Machine-learning estimates, not calculations

β-gallium oxide, gallium-site yttrium complexed with gallium-site tin | surrogate HSE06 hybrid DFT | binding energy (positive means attraction) for (Sn_Ga–Y_Ga)[+] from Sn_Ga[+] + Y_Ga[0] -0.03 eV
monoclinic zirconia, zirconium-site niobium complexed with zirconium-site niobium | ML-HSE06 hybrid DFT | binding energy (positive means attraction) for (Nb_Zr–Nb_Zr)[+] from Nb_Zr[0] + Nb_Zr[+] 0.11 eV
3C-silicon carbide [F4̄3m, No. 216], iron interstitial complexed with the silicon vacancy | estimated HSE06 hybrid DFT | binding energy (positive means attraction) for (V_Si–Feᵢ)[+] from V_Si[0] + Feᵢ[+] 3.2 eV
wurtzite GaN [P63mc], C on Ga's site next to F on N's site | ML-predicted HSE06 hybrid DFT | binding energy (positive means attraction) for (C_Ga–F_N)[+] from C_Ga[+] + F_N[0] 2.09 eV
α-alumina [R3̄c, No. 167], aluminum-site tungsten complexed with aluminum-site silicon | ML-HSE06 hybrid DFT | binding energy (positive means attraction) for (Si_Al–W_Al)[+] from Si_Al[+] + W_Al[0] 0.13 eV
ferroelectric orthorhombic hafnium oxide, oxygen-site phosphorus complexed with oxygen-site bromine | ML-HSE06 hybrid DFT | binding energy (positive means attraction) for (Br_O–P_O)[2+] from Br_O[+] + P_O[+] 0.58 eV
ZB gallium arsenide, gallium-site sodium complexed with arsenic-site nitrogen | ML-predicted HSE06 hybrid DFT | binding energy (positive means attraction) for (N_As–Na_Ga)[0] from N_As[0] + Na_Ga[0] 0.96 eV
w-aluminum nitride, aluminum self-interstitial complexed with aluminum-site lithium | ML-HSE06 hybrid DFT | binding energy (positive means attraction) for (Li_Al–Alᵢ)[−] from Li_Al[2−] + Alᵢ[+] 2.33 eV